# Surrogate-model predictions for real and hypothetical materials

ML-r2SCAN meta-GGA run on (010) ordered K0.75Li2.25Ta3BiO12 surface (P1), from the bulk band edges finished: valence band maximum below the vacuum level = 5.96 eV
ML-HSE06 hybrid DFT run on Li2Ga2SnSeS2 (P-6m2), (10-11) surface, from the bulk band edges finished: valence band maximum below the vacuum level = 4.48 eV
ML-r2SCAN meta-GGA run on (100) CaSiN2 surface (P2_1/c), from the bulk band edges finished: valence band maximum below the vacuum level = 2.64 eV
ML-r2SCAN+U run on (010) Mn2GeO5 surface (C2/c), from the bulk band edges finished: valence band maximum below the vacuum level = 6.38 eV
ML-HSE06 hybrid DFT run on (010) SnMgCu2Se4 surface (Pmn2_1), from the bulk band edges finished: valence band maximum below the vacuum level = 5.55 eV
ML-HSE06 hybrid DFT run on (10-14) LaNaSe2 surface (R-3m), from the bulk band edges finished: valence band maximum below the vacuum level = 5.49 eV
ML-r2SCAN meta-GGA run on In3GaO6 (Pmmn), (100) surface, from the bulk band edges finished: valence band maximum below the vacuum level = 6.78 eV
ML-r2SCAN meta-GGA run on (103) SnCdLi2S4 surface (I-42m), from the bulk band edges finished: valence band maximum below the vacuum level = 6.56 eV
ML-r2SCAN+U run on CaMnF6 (C2/m), (021) surface, from the bulk band edges finished: valence band maximum below the vacuum level = 9.92 eV
ML-HSE06 hybrid DFT run on (112) LaRbF4 surface (Pnma), from the bulk band edges finished: valence band maximum below the vacuum level = 9.36 eV
ML-HSE06 hybrid DFT run on (010) GaMg2LaO5 surface (P1), from the bulk band edges finished: valence band maximum below the vacuum level = 6.91 eV
ML-HSE06 hybrid DFT run on MgGa2O4 (P4122), (210) surface, from the bulk band edges finished: valence band maximum below the vacuum level = 8.00 eV
ML-HSE06 hybrid DFT run on (0001) SrFeNF surface (R3m), from the bulk band edges finished: valence band maximum below the vacuum level = 3.92 eV
ML-HSE06 hybrid DFT run on (010) MgAs2O6 surface (C2/c), from the bulk band edges finished: valence band maximum below the vacuum level = 10.23 eV
ML-r2SCAN+rVV10 run on (11-2) Ca3P2 surface (C2/m), from the bulk band edges finished: valence band maximum below the vacuum level = 3.66 eV
ML-HSE06 hybrid DFT run on TiO2 (Pm-3n), (100) surface, from the bulk band edges finished: valence band maximum below the vacuum level = 8.54 eV